Please note that all values here are machine-learned estimates of the indicated method's results, not actual calculations or measurements. Some random noise has been added.

This section concerns Ag at an interstitial site held at a dopant-vacancy complex of composition P3V in diamond-cubic Ge (Fd-3m), whose attachment energy (one extra neutral interstitial joining a neutral cluster, positive if bound) in estimated HSE06 is 3.6 eV.
The value we adopt for the estimated HSE06 E_bind (neutral pair from neutral constituents, positive means attraction) of a substitutional chromium dopant adjacent to an interstitial nitrogen atom (Cr_Ge–N_i) in Ge is 2.5 eV.
Using estimated HSE06, we find that the association energy (neutral defects, > 0 is attractive) for Ba on Si's site next to Be on Si's site in diamond cubic Si (Fd-3m) is 1.8 eV.
When a single SnTe2V defect in diamond cubic Si (Fd-3m) is treated with estimated HSE06, the overall cluster binding energy (all species neutral, positive when more stable than the fully separated parts) is 6.3 eV.
Result for the manganese-magnesium pair (Mn_Ge–Mg_Si) in zinc-blende Si0.5Ge0.5 (modeled as an ordered alloy), estimated HSE06 level, E_b (neutral pair from neutral constituents, positive = bound): about 0.46 eV.
Our estimated HSE06 estimate of the interstitial binding energy (relative to the existing neutral cluster and a distant neutral interstitial, positive if bound) for the Co interstitial added to the Mg2V complex in Ge is 1.7 eV.
